Machine-learning estimates.

We ran ML-r2SCAN+rVV10 on B12H11CdCl2N5O3 (P-1) and found that its elastic constant (C44) is 7.8 GPa.